Estimated by a model fitted to DFT

formula & method & remark & work per unit area to separate the interface into two free surfaces [J m⁻²] \\
\hline
film of Ag$_{2}$O(110) [Pn-3m] on BeO(11-20) [P6$_{3}$mc] & ML-r2SCAN+rVV10 & - & 0.94 \\
film of VTc(111) [Pm-3m] on Er(0001) [P6$_{3}$/mmc] & ML-r2SCAN+rVV10 & - & 3.95 \\
film of BaAg$_{5}$(11-21) [P6/mmm] on Nb(100) [Im-3m] & ML-r2SCAN+rVV10 & - & 2.46 \\
Cmcm Nb2B3(010) on P6/mmm ScB2(0001) & ML-r2SCAN+rVV10 & - & 5.49 \\
film of RhTe(10-10) [P6$_{3}$/mmc] on Li$_{3}$Sb(110) [Fm-3m] & ML-r2SCAN+rVV10 & this method failed a lab check: work of separation & 0.77 \\
P6/mmm YSi2(10-10) on Fm-3m YP(100) & ML-r2SCAN+rVV10 & - & 1.03 \\
film of CoGe$_{2}$(111) [Cmce] on Cu(111) [Fm-3m] & ML-r2SCAN+rVV10 & - & 2.5 \\
film of MgO$_{2}$H$_{2}$(0001) [P-3m1] on KLaTe$_{2}$(0001) [R-3m] & ML-r2SCAN+rVV10 & - & 0.4 \\